# Values estimated by a neural network for known or invented materials (not first-principles results)

ML-r2SCAN+rVV10 run on bilayer PbBi2Te2S2 (remark: this method failed a lab check) finished: work of separation W_sep = 0.291 J/m^2
ML-r2SCAN with HSE06 band edges run on Zr2Ag/ZnTe(110) contact (remark: this method failed a lab check) finished: electron injection barrier = 0.86 eV
ML-r2SCAN run on GdSi2/ZnO(10-10) contact finished: interface energy per unit area = -2.39 J/m^2
ML-r2SCAN run on tetragonal NdNi9In2 in P4/mbm, (101)-oriented surface finished: surface energy σ = 1.77 J/m^2
ML-r2SCAN+rVV10 run on rhombohedral Cs6ZnAs2Se in R-3m, (0001)-oriented surface finished: VBM depth below vacuum = 1.95 eV
ML-r2SCAN+rVV10 run on tetragonal Mg2Cd3Se5 in I-4m2, Mg_Cd–Cd_Mg double antisite, charge: 0 finished: site-exchange energy for two neighboring atoms = -0.03 eV
ML-r2SCAN run on monoclinic CaIn4 in C2/m, (010)-oriented surface finished: WF = 3.86 eV
ML-r2SCAN run on hafnium zirconium oxynitride glass (Zr/(Hf+Zr) = 0.21, N/(N+O) = 0.32) (remark: a learned potential made the glass) finished: static relative permittivity = 24.3
ML-r2SCAN+rVV10 with HSE06 band edges run on Nb2CS2 contact to MoTe2 monolayer (remark: this method failed a lab check) finished: electron injection barrier = 1.39 eV
ML-r2SCAN+rVV10 run on rhombohedral BiSb3As6 in R3m (remark: without LO-TO splitting) finished: highest phonon wavenumber at q = 0 (without LO–TO splitting) = 226 cm⁻¹
ML-r2SCAN run on monoclinic MgZn15O16 in Cm finished: effective hole mass = 2.18 m_e
ML-HSE06 + spin-orbit coupling run on MgSe0.9375Te0.0625/InSb on InP(110) (remark: this method failed a lab check) finished: CBO (InSb − MgSe0.9375Te0.0625) = -0.67 eV
ML-r2SCAN run on amorphous W52Mg25Al23 oxide (remark: a learned potential made the glass) finished: static relative permittivity = 9.0
ML-r2SCAN+D3 run on amorphous Ta14Si20Se66 (remark: a learned potential made the glass) finished: form. energy = -0.53 eV atom⁻¹
ML-DD-r2SCANH with spin-orbit coupling run on CsAlO2 in C2/c finished: estimated band gap E_g = 7.72 eV
ML-HSE06 + spin-orbit coupling run on AlAsSb (56.25% Sb)/Zn0.875Mg0.125S0.1875Se0.8125 heterojunction, (001) orientation, at the in-plane lattice constant of In0.75Ga0.25As (remark: this method failed a lab check) finished: CBO (Zn0.875Mg0.125S0.1875Se0.8125 − AlAs0.4375Sb0.5625) = -0.51 eV
ML-r2SCAN run on cubic Ir in Fm-3m, Ni in dilute solid solution finished: solution energy relative to the elemental solute = 0.22 eV
ML-HSE06 run on tetragonal Cu4SiP8 in I4_1/a, point defect Ge_P (remark: further charges may be stable) finished: ε(1-/0) − E_v = 0.20 eV
ML-r2SCAN run on magnesium in nickel at 700 K finished: Gibbs free energy of grain boundary segregation = -0.56 eV
ML-r2SCAN run on tetragonal Sr2BiAs3Sn4 in P-4m2 finished: formation energy from the elements = -0.43 eV atom⁻¹
ML-r2SCAN+rVV10 run on cubic HfCl in Fm-3m finished: estimated band gap E_g = 0.00 eV
ML-r2SCAN with HSE06 band edges run on Mo3P/InAlAs2(110) contact (remark: this method failed a lab check) finished: electron injection barrier = 0.50 eV
ML-r2SCAN, quasi-harmonic to first order run on trigonal Mg3HgGe2S3O4 in P3m1 finished: r²SCAN orientation-averaged coefficient of linear thermal expansion at 300 K = 8.4 ppm/K
ML-r2SCAN+rVV10 run on monolayer MoSe2 on Cr(110) finished: unrelaxed separation energy per unit area = 1.64 J/m^2
ML-r2SCAN with HSE06 band edges run on MgRu3Si4 in P-1, interstitial H, in the growth that favours it most (remark: further charges may be stable) finished: midgap formation energy = 1.36 eV
ML-r2SCAN with HSE06 band edges run on VPt2/ZnTe(001) contact (remark: this method failed a lab check) finished: electron injection barrier = 1.43 eV
ML-r2SCAN+rVV10 run on orthorhombic Ba2MgBiAs in Cmc2_1 finished: CBM effective mass = 0.32 m_e
ML-r2SCAN+rVV10 run on triclinic C4H4S2Cl2 in P-1, Cl_S–S_Cl double antisite, charge: 0 finished: site-exchange energy for two neighboring atoms = 1.79 eV
ML-r2SCAN run on hexagonal Li2Nb2CoPS6 in P6_3/mmc finished: high-frequency relative permittivity = 11.6
ML-r2SCAN run on BaGe2O4 in P21/c, (011) surface finished: surface energy σ = 0.56 J/m^2
ML-r2SCAN run on tetragonal BaY2ZnS5 in I4/mcm, (102)-oriented surface finished: VBM depth below vacuum = 5.35 eV
ML-r2SCAN run on aluminum magnesium hafnium oxynitride glass (Mg/(Al+Mg+Hf) = 0.35, Hf/(Al+Mg+Hf) = 0.23, N/(N+O) = 0.45) (remark: a learned potential made the glass) finished: static relative permittivity = 13.1